| Crystal | Space group | Case | Theory | Remark | Result |
|---|---|---|---|---|---|
| monoclinic LiIn₂Si₂N₅ | #4 | point defect V_Si | ML-r2SCAN with HSE06 band edges | further charges may be stable | acceptor level (0/-1) above E_v 2.4 eV |
| tetragonal lutetium titanium nitride (LuTiN₂) | #129 | (1 0 0) surface plane | ML-r2SCAN | - | OH adsorption energy (r2SCAN) -2.3 eV |
| bilayer FeCl3 | - | - | ML-r2SCAN+rVV10 | this method failed a lab check | ideal work of separation 0.19 J/m² |
| CdₓMg₁₋ₓS (x = 0.3125)/In₀.₃₇₅Ga₀.₆₂₅As₀.₂₅P₀.₇₅, pseudomorphic on InP(001) | - | - | ML-HSE06 + spin-orbit coupling | this method failed a lab check | valence band discontinuity ΔE_v (positive if higher in Cd₀.₃₁₂₅Mg₀.₆₈₇₅S) -1.7 eV |
| Nb2SeS2O14 | Pna21 | - | ML-HSE06 | - | estimated VBM–CBM gap 4.3 eV |
| Ca2Ta13SiB10 | Imma | - | ML-r2SCAN | - | room-temperature resistivity 48 μΩ·cm |
| NbTi electrode on a-ZrO₂ | - | - | ML-r2SCAN | a learned potential made the glass; this method failed a lab check | effective work function (EWF) 3.8 eV |
| monoclinic SiBr₂Cl | #12 | - | ML-r2SCAN | - | static dielectric constant 4.1 |